1. Mn₃Ni₈ [C2/m]: ML-DFT (r2SCAN) bulk modulus 185 GPa
2. Er₆MnBi₂ [P-62m]: ML-DFT (r2SCAN) bulk modulus 59 GPa
3. NiPd₂Au₂ [C2/m]: ML-DFT (r2SCAN) bulk modulus 166 GPa
4. NbIn₂Fe₆S₉ [I4mm]: ML-DFT (r2SCAN) bulk modulus 47 GPa
5. Hf₃WC₄ [R-3m]: ML-DFT (r2SCAN) bulk modulus 280 GPa
6. Zn2FeO4 [Fddd]: ML-DFT (r2SCAN) bulk modulus 115 GPa
7. calcium carbodiimide [Immm]: ML-DFT (r2SCAN) bulk modulus 67 GPa
8. Ti₂CoPdCu₂In₂ [P-4m2]: ML-DFT (r2SCAN) bulk modulus 142 GPa
9. Mn₃Ag₁₂Se₈O₄ [I-42m]: ML-r2SCAN+rVV10 bulk modulus 60 GPa
10. C₂₄H₂₄CoN₆O₄ [P-1]: ML-r2SCAN+rVV10 bulk modulus 14 GPa
11. TiSiMo₉Pd₅ [P-1]: ML-DFT (r2SCAN) bulk modulus 233 GPa
12. Sc₆Zn₅Si [Cmmm]: ML-DFT (r2SCAN) bulk modulus 85 GPa
13. Sb₄P₂Pb₅ [P-42m]: ML-r2SCAN+rVV10 bulk modulus 38 GPa
14. Ti4AlCu2Si7 [Cmcm]: ML-DFT (r2SCAN) bulk modulus 143 GPa
15. ScZr₂TiP₄ [P2/m]: ML-DFT (r2SCAN) bulk modulus 128 GPa
16. La₂MnCuGe₂ [P-6m2]: ML-DFT (r2SCAN) bulk modulus 73 GPa